# ML estimates for real and hypothetical materials (not first-principles results)

Mn2ScTaO6 in P1 by ML-DFT-HSE06 => high-frequency dielectric constant 4.37
Li5BiO5 in C2/m by ML-DFT-HSE06 => high-frequency dielectric constant 3.49
triclinic Sr2SbF6 in P-1 by ML-DFT-r2SCAN => electronic contribution to the dielectric constant from r2SCAN 3.03
tetragonal LiMg2AlSe4 in I-42m by ML-DFT-HSE06 => high-frequency dielectric constant 4.35
rhombohedral BaMo4(PO4)6 in R-3 by ML-DFT-r2SCAN => high-frequency dielectric constant 3.69
rhombohedral Ag3BS3 in R3c by ML-DFT-r2SCAN => electronic contribution to the dielectric constant from r2SCAN 6.34
triclinic SrGd4Mg2Be3Si4O20 in P1 by ML-r2SCANh => high-frequency dielectric constant 3.29
triclinic lithium yttrium molybdate in P-1 by ML-DFT-r2SCAN => high-frequency dielectric constant 3.81
monoclinic Pb3UO6 in C2/c by ML-DFT-r2SCAN => high-frequency dielectric constant 5.30
orthorhombic BaMg2F6 in Pnma by ML-DFT-r2SCAN => high-frequency dielectric constant 2.15
orthorhombic dipotassium monofluorophosphate in Pnma by ML-DFT-r2SCAN => high-frequency dielectric constant 2.17
triclinic SrIn2Se2S2 in P-1 by ML-DFT-HSE06 => high-frequency dielectric constant 5.44
orthorhombic praseodymium cobalt oxide in Cmcm by ML-DFT-HSE06 => high-frequency dielectric constant 5.56
tetragonal HoBi2O4Br in P4/mmm by ML-DFT-HSE06 => high-frequency dielectric constant 5.12
orthorhombic lanthanum tantalate in Cmc21 by ML-DFT-r2SCAN => high-frequency dielectric constant 4.70
WSe6ICl6 in P-1 by ML-DFT-HSE06 => high-frequency dielectric constant 5.56
tetragonal BiNb7B8O32 in I-42m by ML-HSE06, on the structure from r2SCAN+U => high-frequency dielectric constant 4.87
Al2Se5 in I4/m by ML-HSE06, on the structure from r2SCAN+rVV10 => HSE06 electronic dielectric constant 8.4
monoclinic YZn4BiSb2O12 in Pm by ML-DFT-r2SCAN => high-frequency dielectric constant 4.55
tetragonal CaAl8Zn8Ga10O36 in P-4 by ML-DFT-HSE06 => high-frequency dielectric constant 3.31
monoclinic C14H14N4O7 in C2 by ML-r2SCAN and r2SCAN+rVV10 => high-frequency dielectric constant 3.02
tetragonal CdPdF4 in I4/mcm by ML-HSE06, on the structure from r2SCAN+rVV10 => HSE06 electronic dielectric constant 2.88
tetragonal BiGeSbO6 in P42nm by ML-DFT-r2SCAN => electronic contribution to the dielectric constant from r2SCAN 4.94
SrTm2Te4 in R-3m by ML-DFT-r2SCAN => electronic contribution to the dielectric constant from r2SCAN 6.94
cubic HfRhAs in F-43m by ML-DFT-r2SCAN => high-frequency dielectric constant 16.1
tetragonal AgGa5Te8 in P-42m by ML-DFT-r2SCAN => electronic contribution to the dielectric constant from r2SCAN 9.9
tetragonal Mg5TeS4 in I4/mmm by ML-DFT-r2SCAN => electronic contribution to the dielectric constant from r2SCAN 5.49
triclinic NiSnF4 in P-1 by ML-DFT-HSE06 => high-frequency dielectric constant 3.11
monoclinic Lu2MgScGeN5 in P2 by ML-DFT-r2SCAN => high-frequency dielectric constant 7.17
rhombohedral oxygen in R-3 by ML-r2SCAN and r2SCAN+rVV10 => high-frequency dielectric constant 2.85
rhombohedral Cs3MnCrO8 in R3m by ML-DFT-HSE06 => high-frequency dielectric constant 2.83
cubic copper niobium sulfide in P-43m by ML-DFT-r2SCAN => high-frequency dielectric constant 6.07